# Values estimated by a neural network for materials that may not exist

When MnSeGe4·H2Ge in C2/c, No. 15 is calculated with ML-r2SCAN+U (remark: without LO-TO splitting), the ω_max(Γ) is 1475 cm-1. When the cubic Na2S(111)/tetragonal SnO2(100) interface is calculated with ML-r2SCAN+rVV10 (remark: this method failed a lab check), the ideal work of separation is 0.42 J/m². When LaYFe2Cu2Ge4 in I-4m2, No. 119 is calculated with ML-DFT (r2SCAN), the shear elastic modulus is 56 GPa. We ran ML-r2SCAN+rVV10 with HSE06 band edges on the ferroelectric orthorhombic HfO2(110)/half-Heusler TaRuSb(110) heterojunction and found that its valence band discontinuity ΔEv (positive if higher in HfO2) is -3.80 eV. We ran ML-r2SCANh on Al3In2B3N8 in Pmc21 and found that its E_form is -0.99 eV/atom. We ran ML-r2SCAN+U and HSE06 on Ba3CrZr2O9 in P-1, No. 2 and found that its static k value is 58.5. When Ba2Mn3V9Ga3Fe in R-3m, No. 166 is calculated with ML-DFT (r2SCAN), the estimated Eg is 0.00 eV. When Zr(0001)/Li2O(111) is calculated with ML-r2SCAN+rVV10 with HSE06 band edges, the electron Schottky barrier is 3.88 eV.